Machine-learning estimates, not calculations

ML-predicted HSE06 run on polar orthorhombic HfO2, complex of Te substituting for O and a N atom at an interstitial site (remark: shallow levels aren't counted) finished: transition level above valence band (+4/+3) = 1.18 eV
ML-estimated HSE06 run on crystalline InGaZnO4, with Ga and Zn ordered in rows, nearest-neighbor pair of an extra, interstitial fluorine atom and zirconium substituting for zinc (remark: shallow levels aren't counted) finished: location of ε(+2/+1) above the valence band edge = 0.24 eV
ML-HSE06 run on β-Ga2O3, C atom occupying a Ga site next to an extra, interstitial N atom (remark: shallow levels aren't counted) finished: thermodynamic charge transition level (+3/+2) from the valence band = 1.2 eV
ML-predicted HSE06 run on zircon, ZrSiO4, complex of aluminum at a silicon site and a Ga_Zr substitution (remark: shallow levels aren't counted) finished: ε(0/-1) − E_V = 1.06 eV
surrogate HSE06 run on bixbyite In2O3 in Ia-3, substitutional Ca on the In site adjacent to Mo substituting for In (remark: shallow levels aren't counted) finished: thermodynamic +2/+1 level above the valence band = 2.02 eV
estimated HSE06 run on wurtzite AlN in P63mc, complex of a boron atom occupying an aluminum site and a Li_i interstitial (remark: shallow levels aren't counted) finished: +2/+1 level relative to the VBM = 0.05 eV
estimated HSE06 run on diamond cubic Si in Fd-3m, Se substituting for Si in the first coordination shell of a single Co interstitial (remark: shallow levels aren't counted) finished: thermodynamic charge transition level (+1/0) from the valence band = 1.02 eV
estimated HSE06 run on 4H-SiC in P63mc, Co_Si substitution paired with Ge substituting for Si (remark: shallow levels aren't counted) finished: ε(-1/-2) − E_V = 2.03 eV